Predictions of a model fitted to DFT for known or invented materials

crystalline vanadium trialuminide on a zirconia substrate by ML-r2SCAN (remark: a learned potential made the glass) → unrelaxed W$_{ad}$ 2.18 J/m2
Nb$_{48}$Ge$_{15}$Sb (P1) by ML-PBEsol → bulk modulus B$_{0}$ 188 GPa
α-lanthanum metaborate, Be-on-B substitution, under the most favorable growth conditions for the defect by ML-r2SCAN with HSE06 band edges (remark: further charges may be stable) → ΔH$_{f}$ (E$_{F}$ = E$_{VBM}$ + E$_{g}$/2) -0.83 eV
AgZn$_{2}$InPo$_{4}$ (I$\bar{4}$2m), (1 0 2) slab by ML-r2SCAN → E$_{surf}$ 0.24 J/m2
Ba$_{5}$P$_{2}$OTe (Cmc2$_{1}$) by ML-HSE06 → estimated band gap 1.48 eV
Ag$_{2}$CoSn$_{3}$ (Cmmm), (0 0 1) slab by an ML model of the study of adsorption in HSE06 (starting from r2SCAN's structures) → HSE06 adsorption energy of CO -0.63 eV
InP (indium(III) phosphide) (F$\bar{4}$3m), P vacancy by ML-r2SCAN+rVV10 with HSE06 band edges (remark: further charges may be stable) → acceptor ionization energy (-/0) 1.14 eV
Ca$_{3}$Ga$_{5}$Ag$_{6}$ (R$\bar{3}$m) by ML-PBEsol → G 27.7 GPa
Ba$_{11}$Al$_{5}$ZnGaP$_{2}$ (P3m1) by ML-r2SCAN → plasma energy 1.08 eV
Ra$_{0.7}$Sm$_{0.3}$O$_{1.15}$/gallium nitride interface by ML-r2SCAN with hybrid band edges (remark: a learned potential made the glass; this method failed a lab check; 4f levels left out) → CBO (Ra$_{0.7}$Sm$_{0.3}$O$_{1.15}$ relative to GaN) 0.82 eV
La$_{2}$GaSi$_{4}$Pt$_{3}$Rh$_{4}$ (Cm) by ML-r2SCAN → plasma energy 3.26 eV
Ir2SnSb (Pmmn) by ML-r2SCAN → estimated band gap 0.00 eV
Y$_{2}$RuIn (P1) by ML-r2SCAN → bulk modulus B$_{0}$ 74 GPa
Sb$_{2}$In$_{2}$Te$_{5}$ (P$\bar{3}$m1), (10$\bar{1}$1) slab by ML-r2SCAN+rVV10 → E$_{surf}$ 0.37 J/m2
CuGaSeS (Pmm2), Ga vacancy migration, ion charge: 2, path: the easiest by ML-HSE06 on a learned potential's paths → activation energy for migration 1.16 eV
Sr$_{3}$Hf on a silica substrate by ML-r2SCAN (remark: a learned potential made the glass) → unrelaxed W$_{ad}$ 3.10 J/m2
GaAsP (18.75% P)/zinc selenide interface on GaAs(001) by ML-HSE06 + SOC (remark: this method failed a lab check) → CBO (ZnSe relative to GaAs$_{0.8125}$P$_{0.1875}$) 0.01 eV
β-Al0.75Ga1.25O3/β-Al1.5In0.5O3 on β-In0.25Ga1.75O3(010) by an ML model of a dielectric-dependent hybrid + SOC (remark: this method failed a lab check) → CBO (β-Al$_{1.5}$In$_{0.5}$O$_{3}$ relative to β-Al$_{0.75}$Ga$_{1.25}$O$_{3}$) 0.11 eV
monolayer HfS2 on Os(10-10) by ML-r2SCAN+rVV10 with HSE06 band edges (remark: this method failed a lab check) → Schottky barrier Φ$_{n}$ 0.56 eV
LaAl$_{0.25}$Sc$_{0.75}$O$_{3}$/Ba$_{0.5}$Sr$_{0.5}$Hf$_{0.25}$Ti$_{0.75}$O$_{3}$ interface on BaSnO$_{3}$(001) by an ML model of a dielectric-dependent hybrid + SOC (remark: this method failed a lab check) → CBO (Ba$_{0.5}$Sr$_{0.5}$Hf$_{0.25}$Ti$_{0.75}$O$_{3}$ relative to LaAl$_{0.25}$Sc$_{0.75}$O$_{3}$) -2.56 eV
LaBr3 (P63/m), (21-30) surface by ML-r2SCAN+rVV10 → E$_{surf}$ 0.24 J/m2
Sc$_{4}$Nb$_{2}$Ge$_{3}$S$_{3}$ (Ima2) by ML-r2SCAN → estimated band gap 0.00 eV
stack with a mixed oxide of actinium (75%) and scandium (25%) between amorphous SiO$_{2}$ and amorphous HfO$_{2}$ by ML-r2SCAN (remark: a learned potential made the glass; this method failed a lab check; the HfO2 is largely crystalline) → threshold voltage shift ΔV$_{th}$ -0.518 V
BaNa$_{2}$SiO$_{4}$ (I222), (0 1 0) slab by ML-r2SCAN → E$_{surf}$ 0.71 J/m2
PbHf$_{0.25}$Ti$_{0.75}$O$_{3}$/KTa$_{0.5}$Sb$_{0.5}$O$_{3}$ interface on SrTiO$_{3}$(001) by an ML model of a dielectric-dependent hybrid + SOC (remark: this method failed a lab check) → CBO (KTa$_{0.5}$Sb$_{0.5}$O$_{3}$ relative to PbHf$_{0.25}$Ti$_{0.75}$O$_{3}$) 1.37 eV
Sb (antimony) (R$\bar{3}$m), single copper impurity atom by ML-r2SCAN+rVV10 → solution energy relative to the elemental solute 1.14 eV
Nb$_{2}$Cu$_{2}$B (P2$_{1}$/m), (2 1 0) slab by ML-PBEsol → vacuum work function 4.56 eV
aluminum fluoride (11$\bar{2}$0) (rhombohedral trifluoride type)–Cu$_{3}$Au(111) interface by ML-r2SCAN+rVV10 (remark: this method failed a lab check) → interfacial cleavage energy 0.28 J/m2
Cu$_{4}$MoSO$_{10}$ (Imma) by ML-r2SCAN → estimated band gap 0.90 eV
Cu$_{2}$IrAsTe$_{4}$ (I$\bar{4}$2m) by ML-r2SCAN+rVV10 → G 27.0 GPa
K$_{2}$LiFeO$_{3}$ (Cmme) by ML-r2SCAN → ε(0) 9.9
Al$_{2}$InGe$_{3}$ (I4$_{1}$/amd) by ML-r2SCAN → G 23.2 GPa